La3AgZn2 (P4/mmm, No. 123) | ML-r2SCAN | unscreened plasma energy of free electrons: 3.77 eV
Cu6TeAu5 (Cmmm, No. 65) | ML-r2SCAN | unscreened plasma energy of free electrons: 5.70 eV
Pd2AuGa (I4/mmm, No. 139) | ML-r2SCAN | unscreened plasma energy of free electrons: 6.45 eV
PbYTe (R-3m, No. 166) | ML-r2SCAN+rVV10 | unscreened plasma energy of free electrons: 2.70 eV
La4LiC2S (Imm2, No. 44) | ML-r2SCAN | unscreened plasma energy of free electrons: 2.26 eV
Sc2Rh3Fe3 (Pmmm, No. 47) | ML-r2SCAN | unscreened plasma energy of free electrons: 3.55 eV
Mg2Ti4WN (P-3m1, No. 164) | ML-r2SCAN | unscreened plasma energy of free electrons: 2.87 eV
Ti2RuGa2 (I4_1md, No. 109) | ML-r2SCAN | unscreened plasma energy of free electrons: 1.36 eV
Pd3CuAu4 (C2/m, No. 12) | ML-r2SCAN | unscreened plasma energy of free electrons: 6.03 eV
BaLa2O2 (P4_2/mmc, No. 131) | ML-r2SCAN+rVV10 | unscreened plasma energy of free electrons: 2.20 eV
MoPd4Pt5 (P4/mmm) | ML-r2SCAN | unscreened plasma energy of free electrons: 5.92 eV
YV31C32 (Pm-3m, No. 221) | ML-r2SCAN | unscreened plasma energy of free electrons: 4.12 eV
Sc3Ga10Co3B (I-4m2, No. 119) | ML-r2SCAN | unscreened plasma energy of free electrons: 2.62 eV
ZrNiRuSi2 (I-4m2, No. 119) | ML-r2SCAN | unscreened plasma energy of free electrons: 3.94 eV
ordered La2Sn0.5Si0.5 (P2_1/m, No. 11) | ML-r2SCAN | unscreened plasma energy of free electrons: 1.90 eV
ZrRh2Bi (Pmmn, No. 59) | ML-r2SCAN | unscreened plasma energy of free electrons: 3.61 eV
Sc3AuGa3Sn2 (P-62m, No. 189) | ML-r2SCAN | unscreened plasma energy of free electrons: 3.72 eV
YAlBi2O (R3m) | ML-r2SCAN+rVV10 | unscreened plasma energy of free electrons: 3.96 eV
In4W6N9 (P-6m2, No. 187) | ML-r2SCAN+rVV10 | unscreened plasma energy of free electrons: 3.54 eV
V2Be3Si (P6_3/mmc, No. 194) | ML-r2SCAN | unscreened plasma energy of free electrons: 2.44 eV
Mg3ZrTi14N16 (R3, No. 146) | ML-r2SCAN | unscreened plasma energy of free electrons: 4.11 eV
InSi2Sb3Pt13Rh (Fmm2, No. 42) | ML-r2SCAN | unscreened plasma energy of free electrons: 3.25 eV
Li2ScAs (Pbcm, No. 57) | ML-r2SCAN | unscreened plasma energy of free electrons: 2.04 eV
Zr4Si5Se (R-3, No. 148) | ML-r2SCAN | unscreened plasma energy of free electrons: 3.07 eV
MoNi4Hg2 (Cmmm, No. 65) | ML-r2SCAN | unscreened plasma energy of free electrons: 4.48 eV
Sc3AuZn8 (R3m, No. 160) | ML-r2SCAN | unscreened plasma energy of free electrons: 3.03 eV
BaZrAs2 (P4/mmm, No. 123) | ML-r2SCAN | unscreened plasma energy of free electrons: 1.96 eV
Rb2Eu2Ta3O10 (I4/mmm) | ML-r2SCAN | unscreened plasma energy of free electrons: 1.56 eV
ZrRu2As2 (I4/mmm) | ML-r2SCAN | unscreened plasma energy of free electrons: 4.51 eV
ordered Ni2Ge0.5Si0.5 (Pmn2_1, No. 31) | ML-r2SCAN | unscreened plasma energy of free electrons: 3.70 eV
Er6Te2Pt2C3Se3 (Amm2, No. 38) | ML-r2SCAN | unscreened plasma energy of free electrons: 2.77 eV
Ti4NiIrSn2 (P-6m2, No. 187) | ML-r2SCAN | unscreened plasma energy of free electrons: 2.27 eV